compound & symmetry & method & distance to the next valence band [eV] \\
\hline
MgAg$_{2}$SiSeS$_{3}$ & Cm, No. 8 & ML-r²SCAN & 0.210 \\
RbNa2Mg2F7 & I4/mmm & ML-r²SCAN & 0.001 \\